These calculated values have been blurred a little, so none is exact.

Within approximate HSE06, the complex binding energy (neutral defects, energy released on pairing) for an oxygen atom occupying a carbon lattice site next to a boron atom occupying a carbon lattice site (O_C–B_C) in 4H-SiC comes to 2.68 eV.
Here the complex binding energy (neutral defects, energy released on pairing) for a magnesium atom occupying a silicon lattice site next to a magnesium atom occupying a silicon lattice site (Mg_Si–Mg_Si) in α-quartz SiO2 (remark: Mg_Si–Mg_Si can rearrange into a lower defect; the host may rearrange around Mg_Si(0)) is given by approximate HSE06 as 3.45 eV.
At the approximate HSE06 level, the complex binding energy (neutral defects, energy released on pairing) for a tungsten atom occupying a hafnium lattice site next to a carbon atom occupying an oxygen lattice site (W_Hf–C_O) in ordered Hf0.5Zr0.5O2 (No. 7, ordered alloy structure) is 3.74 eV.
The complex binding energy (neutral defects, energy released on pairing) that approximate HSE06 assigns to Sb on Si's site next to Sb on Si's site in diamond cubic Si (Fd-3m) is -0.18 eV.
The approximate HSE06 complex binding energy (neutral defects, energy released on pairing) for a silicon atom occupying a gallium lattice site next to a germanium atom occupying a gallium lattice site (Si_Ga–Ge_Ga) in beta-Ga2O3 is -0.1 eV.
In approximate HSE06, the complex binding energy (neutral defects, energy released on pairing) associated with an oxygen–gallium divacancy (V_O–V_Ga) in ZnGaInO4 (No. 10, ordered alloy structure) (remark: the host may rearrange around v_Ga(0); v_Ga can rearrange into a lower defect) is about 4.21 eV.
With exchange and correlation described by approximate HSE06, the complex binding energy (neutral defects, energy released on pairing) for an interstitial chromium atom next to a tin substitutional (Cr_i–Sn_Si) in diamond cubic Si (No. 227) is about -0.03 eV.
In the case of a tantalum atom occupying a hafnium lattice site next to a lanthanum atom occupying a zirconium lattice site (Ta_Hf–La_Zr) in ordered Hf0.5Zr0.5O2 (No. 7, ordered alloy structure), the complex binding energy (neutral defects, energy released on pairing) from approximate HSE06 is about 4.28 eV.
For reference, the approximate HSE06 complex binding energy (neutral defects, energy released on pairing) for an yttrium atom occupying a hafnium lattice site next to a tantalum atom occupying a hafnium lattice site (Y_Hf–Ta_Hf) in monoclinic HfO2 (No. 14) is 4.44 eV.
The approximate HSE06 functional places the complex binding energy (neutral defects, energy released on pairing) for a nitrogen antisite on the boron site next to a boron antisite on the nitrogen site (N_B–B_N) in hexagonal BN at about 6.64 eV.
